# Surrogate-model predictions for real and hypothetical materials

With ML-r²SCAN+U shifted to the HSE06 gap, we obtain for YNiCr2O6 (space group Pc) an absorption coefficient at 589 nm from direct transitions of 18.8 per μm.
Calculations on Y2HfS5 (space group Pnma) with ML-r²SCAN shifted to the HSE06 gap yield an absorption coefficient at 589 nm from direct transitions of 0.1 per μm.
With ML-r²SCAN shifted to the HSE06 gap, we obtain for Mg2Po2Bi3BO12 (space group P2_1) an absorption coefficient at 589 nm from direct transitions of 0.0 per μm.
With ML-r²SCAN shifted to the HSE06 gap, we obtain for NbAs2O7 (space group P2_1) an absorption coefficient at 589 nm from direct transitions of 0.8 per μm.
Calculations on KCrMgBr6 (space group P-31c) with ML-r²SCAN+rVV10 shifted to the HSE06 gap yield an absorption coefficient at 589 nm from direct transitions of 0.0 per μm.
Calculations on PdPbCl6 (space group R-3m) with ML-r²SCAN+rVV10 shifted to the HSE06 gap yield an absorption coefficient at 589 nm from direct transitions of 1.4 per μm.
Calculations on MnNiCa3O6 (space group R-3c) with ML-r²SCAN+U shifted to the HSE06 gap yield an absorption coefficient at 589 nm from direct transitions of 0.0 per μm.
With ML-r²SCAN+rVV10 shifted to the HSE06 gap, we obtain for Sr5OS4 (space group C2/m) an absorption coefficient at 589 nm from direct transitions of 0.0 per μm.